Predictions of a model fitted to DFT for possibly hypothetical materials (not first-principles results).

According to ML-r²SCAN+rVV10, amorphous In35Ge16Te49 (remark: a learned potential made the glass) has an average bond distance of 2.83 Å.
According to ML-r2SCAN, Ba2Sr4LaMg11Zn2 (Fmm2) has a Fermi-level density of states of 0.8 per eV per atom.
At the ML-r2SCAN level, orthorhombic In5 Mg1 Sr6 (Cmmm) shows a √⟨v_F²⟩ of 6.9 ×10⁵ m/s.
According to ML-r²SCAN+rVV10 shifted to the HSE06 gap, rhombohedral Cd1 Cl6 Ge1 Rb2 (R-3) has a real part of the complex refractive index at 589 nm of 2.0.
According to ML-r2SCAN, tetragonal In2 La3 Zn1 (P4/mmm) has a C66 of 38 GPa.
According to ML-r2SCAN, Y2PtAl (Fm-3m) has an interband part of Im ε(ω) at a photon energy of 1.25 eV of 15.
According to ML-r²SCAN+rVV10, VSe4 (C2/c) (at 300 K) has a lattice thermal conductivity κ_l in the c direction of 1.2 W m-1 K-1.
At the ML-r²SCAN+rVV10 level, orthorhombic NCl3 (nitrogen trichloride) (P212121) shows a m_dh* of 9 m0.
According to ML-r²SCAN+rVV10, orthorhombic Br1 Cs2 I3 Pd1 (Amm2) has a F_vib including zero-point energy at 200 K of -38 meV atom⁻¹.
According to ML-r2SCAN, Mg5Ga3Bi2Pt9Rh (P63/mmc) has a T_D of 245 K.
At the ML-r²SCAN+rVV10 level, CsGeSbTe3 (P1) shows a volume per atom of 39 Å³/atom.
According to ML-r2SCAN, hexagonal Br1 O12 Pb5 V3 (P63/m) has a m_dh* of 2.4 m0.
According to ML-r2SCAN, Mg2TiAl (P3) has an optical dielectric constant (imaginary part, 633 nm) of 25.
According to ML-r2SCAN, monoclinic As6 Ca6 Fe1 N3 Sc2 Ta1 (C2/m) has a √⟨v_F²⟩ of 3.1 ×10⁵ m/s.
According to ML-r2SCAN, a (010)-oriented surface of orthorhombic Mn2 O5 Y2 (Cmcm) (from the bulk band edges) has an electron affinity (EA) of 2.6 eV.
At the ML-r2SCAN level, a (010)-oriented surface of orthorhombic Bi3 Mg6 Sb1 (Cmc21) shows a tensile surface stress τ averaged over in-plane directions of 0.1 N/m.